Estimates for ideal, clean interfaces

Q: What does surrogate r2SCAN+rVV10 give for WC(10-10) on a tetragonal ZrO2(100) substrate (remark: this method failed a lab check: work of separation)?
A: The interface separation energy is 1.35 J/m2.

Q: What does surrogate r2SCAN+rVV10 give for Fm-3m Au(111) on P-1 Mg2V2O7(001) (remark: this method failed a lab check: work of separation)?
A: The interface separation energy is 0.51 J/m2.

Task: estimate the surrogate r2SCAN+rVV10 result for Immm Ti3B4(001) on F-43m AlAs(110) (remark: this method failed a lab check: work of separation).
Answer: interface separation energy 2.08 J/m2

Task: estimate the surrogate r2SCAN+rVV10 result for SrMg(111) on a LaB6(111) substrate.
Answer: interface separation energy 1.8 J/m2

Q: What does surrogate r2SCAN+rVV10 give for Ti3AlC2(0001) on a MoB2(01-12) substrate?
A: The interface separation energy is 4.18 J/m2.

Q: What does surrogate r2SCAN+rVV10 give for Sc5Si3(0001) on a SnSb2Te4(0001) substrate (remark: this method failed a lab check: work of separation)?
A: The interface separation energy is 1.99 J/m2.

Task: estimate the surrogate r2SCAN+rVV10 result for trigonal La2O3(01-11) on a CaF2(111) substrate.
Answer: interface separation energy 0.96 J/m2

Q: What does surrogate r2SCAN+rVV10 give for Na(100) on a Li2AgSb(100) substrate (remark: this method failed a lab check: work of separation)?
A: The interface separation energy is 0.71 J/m2.

Task: estimate the surrogate r2SCAN+rVV10 result for CaZrO3(010) on a CeO2(110) substrate.
Answer: interface separation energy 1.56 J/m2

Task: estimate the surrogate r2SCAN+rVV10 result for Co2MnAl(110) on a Fe(110) substrate.
Answer: interface separation energy 5.29 J/m2

Q: What does surrogate r2SCAN+rVV10 give for BaAg2(011) on a CuInSe2(101) substrate (remark: this method failed a lab check: work of separation)?
A: The interface separation energy is 1.23 J/m2.

Q: What does surrogate r2SCAN+rVV10 give for I4/mcm Mo2B(001) on P-3m1 Ag2F(01-11)?
A: The interface separation energy is 2.99 J/m2.

Task: estimate the surrogate r2SCAN+rVV10 result for a film of Sr(111) on VC(110) (remark: this method has passed no lab check, and failed one on pairs that react).
Answer: work of interfacial separation per unit area 2.63 J/m2

Q: What does surrogate r2SCAN+rVV10 give for Nb21S8(110) on a B13C2(01-12) substrate?
A: The interface separation energy is 4.92 J/m2.

Q: What does surrogate r2SCAN+rVV10 give for PrCd(100) on a HfB12(100) substrate?
A: The interface separation energy is 3.85 J/m2.

Task: estimate the surrogate r2SCAN+rVV10 result for Pd2Si(11-21) on a Mg(0001) substrate.
Answer: interface separation energy 2.26 J/m2

Q: What does surrogate r2SCAN+rVV10 give for I41md TaP(103) on P21/m TaS3(10-1)?
A: The interface separation energy is 0.51 J/m2.

Task: estimate the surrogate r2SCAN+rVV10 result for TiSi2(010) [Cmcm] on a Ga2S3(010) substrate (remark: this method failed a lab check: work of separation).
Answer: interface separation energy 1.27 J/m2

Q: What does surrogate r2SCAN+rVV10 give for Ta(100) on a TmAu(100) substrate?
A: The interface separation energy is 3.46 J/m2.

Task: estimate the surrogate r2SCAN+rVV10 result for a film of Ce(001) on YOF(0001) (remark: this method failed a lab check: a work of adhesion's change between two substrates).
Answer: work of interfacial separation per unit area 0.77 J/m2

Task: estimate the surrogate r2SCAN+rVV10 result for ScVO4(101) on a hexagonal MoTe2(0001) substrate.
Answer: interface separation energy 0.36 J/m2

Task: estimate the surrogate r2SCAN+rVV10 result for KHgF3(110) on a SiC(110) [F-43m] substrate.
Answer: interface separation energy 3.84 J/m2

Task: estimate the surrogate r2SCAN+rVV10 result for NbAu2(10-10) on a CuGaSe2(101) substrate (remark: this method failed a lab check: work of separation).
Answer: interface separation energy 2.3 J/m2

Task: estimate the surrogate r2SCAN+rVV10 result for C2/c Cu6Sn5(100) on Fm-3m Co(100).
Answer: interface separation energy 2.97 J/m2